Machine-learning estimates, not calculations

| formula | space group | system | functional | result |
|---|---|---|---|---|
| rutile GeO2 | P42/mnm | As on Ge's site next to Ga on Ge's site | ML-HSE06 | binding energy associated with As_Ge(+1) + Ga_Ge(-1) → As_Ge–Ga_Ge(0) 0.46 eV |
| monoclinic ZrO2 | P21/c | nearest-neighbour pair of Be at a site normally held by Zr and Al at a site normally held by Zr | ML-estimated HSE06 | binding energy (positive if they attract) (Al_Zr(0) + Be_Zr(0) → Al_Zr–Be_Zr(0)) 1.41 eV |
| alpha-Al2O3 | R-3c | Hf_Al substitution next to In in place of one Al atom | surrogate HSE06 | binding energy of the complex formed via Hf_Al(+1) + In_Al(0) → Hf_Al–In_Al(+1) 0.09 eV |
| zinc-blende SiGe | - | B on Ge's site next to Be on Si's site, an ordered alloy | ML-predicted HSE06 | binding energy (positive if they attract) (B_Ge(-1) + Be_Si(-2) → B_Ge–Be_Si(-3)) -1.07 eV |
| 4H-SiC | P63mc | Au on Si's site next to vanadium (V, which isn't a vacancy) on Si's site | estimated HSE | binding energy of the complex (energy released on pairing) for E_F = E_v + E_g/2 0.74 eV |
| β-Ga2O3 | C2/m | S on the O sublattice and the Ta_Ga substitutional defect side by side | ML-HSE06 | binding energy for E_F pinned at mid-gap -0.37 eV |
| c-Si | - | Ag_Si-Al_Si pair | surrogate HSE06 | neutral binding energy 1.37 eV |
| wurtzite ZnO | - | interstitial H next to interstitial K | surrogate HSE06 | binding energy in the neutral charge state -0.33 eV |
| InGaZnO4 | P2/m | one P atom in place of a host Zn atom and As at a site normally held by O side by side, an ordered alloy | surrogate HSE06 | binding energy for As_O(+3) + P_Zn(+3) → As_O–P_Zn(+6) -1.57 eV |
| bixbyite Sc2O3 | - | Ge occupying one Sc site paired with a single N atom replacing O at nearest-neighbour distance | surrogate HSE06 | charge-conserving binding energy for Ge_Sc(-1) + N_O(-1) → Ge_Sc–N_O(-2) 0.14 eV |
| α-quartz SiO2 | P3221 | interstitial Fe atom adjacent to S occupying one O site | estimated HSE06 | binding energy, neutral complex from neutral partners 0.33 eV |
| cubic diamond (C) | - | single Cl interstitial and substitutional Al on the C site side by side | surrogate HSE06 | complex binding energy, Al_C(0) + Cl_i(+1) → Al_C–Cl_i(+1) 1.77 eV |
| zinc-blende GaSb | F-43m | one Ge atom in place of a host Ga atom paired with La occupying one Ga site at nearest-neighbour distance | ML-predicted HSE06 | pair binding energy (Ge_Ga(+1) + La_Ga(0) → Ge_Ga–La_Ga(+1)) 0.07 eV |
| rutile TiO2 | - | Na_Ti-V_O pair | ML-HSE06 | binding energy for Na_Ti(-3) + v_O(+2) → Na_Ti–v_O(-1) 0.6 eV |
| bulk 2H-MoS2 | - | complex of the B_Mo substitutional defect and one Ga atom in place of a host S atom at nearest-neighbour separation | surrogate HSE06 | binding energy (positive if they attract) (B_Mo(-2) + Ga_S(0) → B_Mo–Ga_S(-2)) 1.5 eV |
| monoclinic HfO2 | P21/c | complex of C substituting for O and a Fe interstitial | ML-HSE06 | binding energy (positive if they attract) (C_O(-2) + Fe_i(0) → C_O–Fe_i(-2)) 0.65 eV |
| rhombohedral LaAlO3 | - | Zn_La substitutional defect paired with one C atom in place of a host La atom at nearest-neighbour distance | ML-estimated HSE06 | binding energy (Fermi level at the conduction band's bottom) -0.39 eV |
| wurtzite GaN | - | La on the Ga site paired with an extra, interstitial Fe atom | surrogate HSE06 | charge-conserving binding energy for La_Ga(0) + Fe_i(0) → La_Ga–Fe_i(0) 0.27 eV |
| zinc-blende InP | - | extra, interstitial Be atom beside I replacing a P atom | ML-estimated HSE06 | complex binding energy for total charge +2 0.26 eV |
| zinc-blende AlAs | F-43m | vanadium in an interstitial position complexed with Se at the As position | estimated HSE | complex binding energy (positive if bound) for Fermi energy at the conduction band edge 0.47 eV |
| diamond-cubic Ge | Fd-3m | nitrogen substituting for germanium paired with a zinc atom occupying a germanium site | ML-predicted HSE06 | pair binding energy at total charge -1 1.41 eV |
| zinc-blende GaAs | - | Ca_Ga substitution paired with a K_i interstitial | ML-estimated HSE06 | complex binding energy for total charge 0 0.45 eV |
| zinc-blende BAs | - | C_As-Ni_B pair | surrogate HSE06 | E_B (neutral) 1.36 eV |
| beta-Si3N4 | - | Cd_Si-Re_Si pair | ML-HSE06 | energy gain upon Cd_Si(-2) + Re_Si(0) → Cd_Si–Re_Si(-2) 0.3 eV |